{"compound": "non-crystalline Ta–Nb–Ge–Bi–O (13.8 at.% Ta, 6.5 at.% Nb, 5.8 at.% Ge, 4.6 at.% Bi and 69.3 at.% O)", "method": "ML-r²SCAN with HSE06's shift", "remark": "a learned potential made the glass; this method failed a lab check", "predicted optical gap E_opt from Tauc extrapolation [eV]": 4.34}
{"compound": "non-crystalline GeAsSb (atomic ratio Ge:As:Sb = 58:19:23)", "method": "ML-r²SCAN with HSE06's shift", "remark": "a learned potential made the glass; this method failed a lab check", "predicted optical gap E_opt from Tauc extrapolation [eV]": 0.32}
{"compound": "non-crystalline InTaS (atomic ratio In:Ta:S = 18:12:70)", "method": "ML-r²SCAN with HSE06's shift", "remark": "a learned potential made the glass; this method failed a lab check", "predicted optical gap E_opt from Tauc extrapolation [eV]": 1.96}
{"compound": "non-crystalline ZnBiSbP (atomic ratio Zn:Bi:Sb:P = 14:13:68:5)", "method": "ML-r²SCAN with HSE06's shift", "remark": "a learned potential made the glass; this method failed a lab check", "predicted optical gap E_opt from Tauc extrapolation [eV]": 0.33}
{"compound": "non-crystalline Hf–B–O–N (26.5 at.% Hf, 11.3 at.% B, 46.6 at.% O and 15.5 at.% N)", "method": "ML-r²SCAN with HSE06's shift", "remark": "a learned potential made the glass; this method failed a lab check", "predicted optical gap E_opt from Tauc extrapolation [eV]": 4.07}
{"compound": "amorphous Si33Sb19In4Te44", "method": "ML-r²SCAN with HSE06's shift", "remark": "a learned potential made the glass; this method failed a lab check", "predicted optical gap E_opt from Tauc extrapolation [eV]": 0.76}
{"compound": "amorphous Si32As28Se40", "method": "ML-r²SCAN with HSE06's shift", "remark": "a learned potential made the glass; this method failed a lab check", "predicted optical gap E_opt from Tauc extrapolation [eV]": 1.89}
{"compound": "non-crystalline Si–Ta–O (22.9 at.% Si, 8.9 at.% Ta and 68.2 at.% O)", "method": "ML-r²SCAN with HSE06's shift", "remark": "a learned potential made the glass; this method failed a lab check", "predicted optical gap E_opt from Tauc extrapolation [eV]": 5.38}
{"compound": "non-crystalline Zr–Ba–Si–Ti–O (11.6 at.% Zr, 9.1 at.% Ba, 8.4 at.% Si, 7.3 at.% Ti and 63.6 at.% O)", "method": "ML-r²SCAN with HSE06's shift", "remark": "a learned potential made the glass; this method failed a lab check", "predicted optical gap E_opt from Tauc extrapolation [eV]": 4.68}
{"compound": "amorphous In76Zn18Fe6 oxide", "method": "ML-r²SCAN with HSE06's shift", "remark": "a learned potential made the glass; this method failed a lab check", "predicted optical gap E_opt from Tauc extrapolation [eV]": 2.01}
{"compound": "non-crystalline Hf–Zr–Sc–La–O (19.9 at.% Hf, 5.9 at.% Zr, 4.9 at.% Sc, 4.2 at.% La and 65.2 at.% O)", "method": "ML-r²SCAN with HSE06's shift", "remark": "a learned potential made the glass; this method failed a lab check", "predicted optical gap E_opt from Tauc extrapolation [eV]": 5.37}
{"compound": "amorphous Si62Zn34Ti4 oxide", "method": "ML-r²SCAN with HSE06's shift", "remark": "a learned potential made the glass; this method failed a lab check", "predicted optical gap E_opt from Tauc extrapolation [eV]": 4.60}
{"compound": "amorphous Al62Ti32P6 oxide", "method": "ML-r²SCAN with HSE06's shift", "remark": "a learned potential made the glass; this method failed a lab check", "predicted optical gap E_opt from Tauc extrapolation [eV]": 4.32}
{"compound": "amorphous Al72Pt21Na7 oxynitride with 29% N", "method": "ML-r²SCAN with HSE06's shift", "remark": "a learned potential made the glass; this method failed a lab check", "predicted optical gap E_opt from Tauc extrapolation [eV]": 3.75}
{"compound": "non-crystalline Bi–B–Hf–O (18.3 at.% Bi, 15.2 at.% B, 5.4 at.% Hf and 61.1 at.% O)", "method": "ML-r²SCAN with HSE06's shift", "remark": "a learned potential made the glass; this method failed a lab check", "predicted optical gap E_opt from Tauc extrapolation [eV]": 3.83}
{"compound": "amorphous Ca62Sr38 oxide", "method": "ML-r²SCAN with HSE06's shift", "remark": "a learned potential made the glass; this method failed a lab check", "predicted optical gap E_opt from Tauc extrapolation [eV]": 3.95}